Machine-learning estimates, not calculations

estimated HSE06 run on hexagonal germanium dioxide, gallium–gallium complex (Ga_Ge–Ga_Ge) finished: complex binding energy (energy released on pairing) for neutral defects = 0.9 eV
ML-predicted HSE06 run on zincite (zinc oxide), indium–carbon complex (In_Zn–C_i) finished: complex binding energy (energy released on pairing) for p-type limit, EF = Ev = -1.21 eV
ML-estimated HSE06 run on Cu2O in Pn-3m, Zr on Cu's site next to interstitial F finished: complex binding energy (energy released on pairing) for neutral defects = 2.54 eV
surrogate HSE06 run on monoclinic InGaZnO4 (IGZO) in P2/m, aluminum–niobium complex (Al_Zn–Nb_Zn), alloy with ordered site occupancy finished: complex binding energy (energy released on pairing) for EF = Ev + Eg/2 = -0.81 eV
ML-estimated HSE06 run on CuAu-I ordered In0.5Ga0.5As in P-4m2, manganese–zirconium complex (Mn_In–Zr_In), alloy with ordered site occupancy finished: complex binding energy (energy released on pairing) for neutral defects = 0.75 eV
estimated HSE06 run on diamond-cubic germanium, magnesium–oxygen complex (Mg_Ge–O_i) finished: complex binding energy (energy released on pairing) for Mg_Ge[2−] + O_i[0] + 2 h⁺ ⇌ (Mg_Ge–O_i)[0] = 0.51 eV
ML-predicted HSE06 run on m-hafnium oxide, hafnium–nitrogen complex (Hf_i–N_i) finished: complex binding energy (energy released on pairing) for EF = Ev + Eg/2 = 2.13 eV
ML-HSE06 run on zinc blende ZnTe, fluorine–niobium complex (F_Te–Nb_Zn) finished: complex binding energy (energy released on pairing) for F_Te[−] + Nb_Zn[0] ⇌ (F_Te–Nb_Zn)[−] = 0.69 eV
surrogate HSE06 run on orthorhombic Si2N2O (disilicon dinitride oxide) in Cmc2_1, nickel–tin complex (Ni_Si–Sn_Si) finished: complex binding energy (energy released on pairing) for p-type limit, EF = Ev = 0.25 eV
ML-HSE06 run on 2H-WSe2 in P63/mmc, Mn on W's site next to interstitial Ni finished: complex binding energy (energy released on pairing) for p-type limit, EF = Ev = -0.26 eV
ML-predicted HSE06 run on bixbyite In2O3 in Ia-3, Cd on In's site next to Ti on In's site finished: complex binding energy (energy released on pairing) for Cd_In[0] + Ti_In[+] ⇌ (Cd_In–Ti_In)[+] = 0.29 eV
surrogate HSE06 run on cubic CaF2 (calcium fluoride) in Fm-3m, nitrogen–tantalum complex (N_F–Ta_Ca) finished: complex binding energy (energy released on pairing) for N_F[2−] + Ta_Ca[0] ⇌ (N_F–Ta_Ca)[2−] = 1.15 eV